Predictions of a model fitted to DFT for materials that may not exist (not simulated directly)

## monoclinic ordered Sn0.125Ge0.875P2(001) (Pm)
ML-r2SCAN+rVV10 results
surface energy per unit area: 0.15 J/m^2

## cubic In3CrF6 (indium chromium fluoride) (Fm-3m), (211) facet
ML-r2SCAN+U results
surface energy per unit area: 0.20 J/m^2

## rhombohedral Hf2V3Mo intermetallic (R-3m), (10-17) facet
ML-r2SCAN results
surface energy per unit area: 2.42 J/m^2

## tetragonal HfNi3Pt4 intermetallic (I4/mmm), (112) facet
ML-r2SCAN results
surface energy per unit area: 2.13 J/m^2